Estimated by a model fitted to DFT

1. Cu2O [Pn-3m], Li on Cu's site next to N on O's site: ML-hybrid DFT (HSE06) E$_{bind}$ (isolated defects minus complex) for Li$_{\mathrm{Cu}}^{0}$ + N$_{\mathrm{O}}^{-}$ → (Li$_{\mathrm{Cu}}$-N$_{\mathrm{O}}$)$^{-}$ -0.21 eV
2. zinc-blende AlAs [#216], N on the As site next to Te on the As site: estimated hybrid DFT (HSE06) E$_{bind}$ (isolated defects minus complex) for p-type limit, E$_{F}$ = E$_{v}$ 0.13 eV
3. Si2N2O [Cmc21], Cd on Si's site next to S on N's site: surrogate hybrid DFT (HSE06) E$_{bind}$ (isolated defects minus complex) for Cd$_{\mathrm{Si}}^{2-}$ + S$_{\mathrm{N}}^{+}$ → (Cd$_{\mathrm{Si}}$-S$_{\mathrm{N}}$)$^{-}$ 2.22 eV
4. antiferrodistortive SrTiO$_{3}$, As on the Sr site next to Sc on the Ti site: surrogate hybrid DFT (HSE06) E$_{bind}$ (isolated defects minus complex) for E$_{F}$ = E$_{v}$ + E$_{g}$/2 0.13 eV
5. hexagonal GaN, Li on the Ga site next to a Ga-site vacancy: ML-hybrid DFT (HSE06) (remark: shallow levels aren't counted) charge-state transition level (+/0) referenced to the VBM 0.72 eV
6. cubic ZnS, O on the S site next to a Zn-site vacancy: surrogate hybrid DFT (HSE06) (remark: shallow levels aren't counted) charge-state transition level (2+/+) under the CBM 3.3 eV
7. cubic GaSb [#216], V$_{\mathrm{Ga}}$-mediated Hf$_{\mathrm{Ga}}$ diffusion, zinc-blende, q = +2: surrogate DFT (r2SCAN) migration barrier 1.84 eV
8. ZnTe [F-43m], Nb on Zn's site next to Zr on Zn's site: ML-predicted hybrid DFT (HSE06) (remark: shallow levels aren't counted) charge-state transition level (3+/2+) under the CBM 1.55 eV
9. molybdenite (MoS$_{2}$) [#194], Ba on the Mo site next to Fe on the Mo site: ML-estimated hybrid DFT (HSE06) (remark: shallow levels aren't counted) charge-state transition level (0/-) referenced to the VBM 0.51 eV
10. tetragonal SnO, Ge on the Sn site next to Zn on the Sn site: ML-estimated hybrid DFT (HSE06) E$_{bind}$ (isolated defects minus complex) for Ge$_{\mathrm{Sn}}^{0}$ + Zn$_{\mathrm{Sn}}^{2-}$ → (Ge$_{\mathrm{Sn}}$-Zn$_{\mathrm{Sn}}$)$^{2-}$ -0.01 eV
11. monoclinic Al$_{2}$O$_{3}$ [#12], V$_{\mathrm{Al}}$-mediated Nb$_{\mathrm{Al}}$ diffusion, θ-phase, q = -1: estimated DFT (r2SCAN) migration barrier 2.82 eV
12. zinc-blende GaAs, Be on the Ga site next to C on the Ga site: ML-predicted hybrid DFT (HSE06) E$_{bind}$ (isolated defects minus complex) for neutral defects 1.53 eV
13. β-Si$_{3}$N$_{4}$, Ge on the Si site next to a native Si interstitial: ML-hybrid DFT (HSE06) (remark: shallow levels aren't counted) charge-state transition level (0/-) referenced to the VBM 4.53 eV
14. diamond cubic Si, Ni interstitial next to the vanadium interstitial: ML-predicted hybrid DFT (HSE06) E$_{bind}$ (isolated defects minus complex) for Ni$_{\mathrm{i}}^{0}$ + vanadium$_{\mathrm{i}}^{0}$ → (Ni$_{\mathrm{i}}$-vanadium$_{\mathrm{i}}$)$^{0}$ 0.42 eV
15. ZrO2 [P21/c], Cu migration by the interstitial mechanism, monoclinic, charge 0: ML-estimated DFT (r2SCAN) migration barrier 1.9 eV
16. cubic Ge [#227], V$_{\mathrm{Ge}}$-mediated Ga$_{\mathrm{Ge}}$ diffusion, diamond-cubic, q = +1: ML-predicted DFT (r2SCAN) migration barrier 1.12 eV
17. m-HfO$_{2}$, W on the Hf site next to the Fe interstitial: ML-hybrid DFT (HSE06) (remark: shallow levels aren't counted) charge-state transition level (2+/+) under the CBM 2.49 eV
18. monoclinic HfZrO$_{4}$ [#7], Ta interstitial migration, ordered ferroelectric, q = +3: ML-predicted DFT (r2SCAN) migration barrier 2.28 eV
19. 3C-SiC [#216], Sb on the C site next to Sn on the C site: ML-estimated hybrid DFT (HSE06) (remark: shallow levels aren't counted) charge-state transition level (2+/+) referenced to the VBM 0.55 eV
20. WS2 [P63/mmc], Zr migration by the interstitial mechanism, bulk 2H, charge +4: estimated DFT (r2SCAN) migration barrier 1.64 eV
21. cubic BN [#216], Ge on the B site next to the Fe interstitial: surrogate hybrid DFT (HSE06) E$_{bind}$ (isolated defects minus complex) for Ge$_{\mathrm{B}}^{+}$ + Fe$_{\mathrm{i}}^{2+}$ → (Ge$_{\mathrm{B}}$-Fe$_{\mathrm{i}}$)$^{3+}$ -1.55 eV
22. hexagonal La$_{2}$O$_{3}$, F on the O site next to Ga on the La site: ML-hybrid DFT (HSE06) E$_{bind}$ (isolated defects minus complex) for E$_{F}$ = E$_{v}$ + E$_{g}$/2 0.33 eV
23. HfSiO4 [I41/amd], Se on O's site next to interstitial H: estimated hybrid DFT (HSE06) E$_{bind}$ (isolated defects minus complex) for Se$_{\mathrm{O}}^{2+}$ + H$_{\mathrm{i}}^{+}$ → (Se$_{\mathrm{O}}$-H$_{\mathrm{i}}$)$^{3+}$ -0.32 eV
24. cubic C [#227], substitutional Si next to the Li interstitial: ML-hybrid DFT (HSE06) E$_{bind}$ (isolated defects minus complex) for p-type limit, E$_{F}$ = E$_{v}$ 0.22 eV
25. C-type Y$_{2}$O$_{3}$, Cl on the O site next to Ge on the Y site: estimated hybrid DFT (HSE06) E$_{bind}$ (isolated defects minus complex) for Cl$_{\mathrm{O}}^{3+}$ + Ge$_{\mathrm{Y}}^{+}$ → (Cl$_{\mathrm{O}}$-Ge$_{\mathrm{Y}}$)$^{4+}$ 0.59 eV
26. cubic BAs [#216], Li on the B site next to the O interstitial: ML-hybrid DFT (HSE06) (remark: shallow levels aren't counted) charge-state transition level (0/-) referenced to the VBM 0.74 eV
27. TiO2 [I41/amd], Cu migration by the interstitial mechanism, anatase, charge +3: ML-predicted hybrid DFT (HSE06) migration barrier 1.18 eV
28. cubic CdTe [#216], Mn interstitial migration, zinc-blende, q = 0: ML-estimated DFT (r2SCAN) migration barrier 0.46 eV
29. cubic Y$_{3}$Al$_{5}$O$_{12}$ [#230], V$_{\mathrm{O}}$-mediated C$_{\mathrm{O}}$ diffusion, garnet, q = 0: ML-estimated DFT (r2SCAN) migration barrier 1.85 eV
30. rhombohedral LaAlO$_{3}$, P on the Al site next to Ti on the La site: ML-predicted hybrid DFT (HSE06) E$_{bind}$ (isolated defects minus complex) for P$_{\mathrm{Al}}^{2+}$ + Ti$_{\mathrm{La}}^{+}$ → (P$_{\mathrm{Al}}$-Ti$_{\mathrm{La}}$)$^{3+}$ 0.16 eV
31. InGaZnO4 [P2/m], Sb on Ga's site next to Sn on Zn's site, an ordered alloy: ML-hybrid DFT (HSE06) E$_{bind}$ (isolated defects minus complex) for Sb$_{\mathrm{Ga}}^{2+}$ + Sn$_{\mathrm{Zn}}^{+}$ → (Sb$_{\mathrm{Ga}}$-Sn$_{\mathrm{Zn}}$)$^{3+}$ -0.75 eV
32. alpha-quartz SiO$_{2}$ [#154], Ag on the Si site next to the N interstitial: estimated hybrid DFT (HSE06) (remark: shallow levels aren't counted) charge-state transition level (+/0) referenced to the VBM 1.57 eV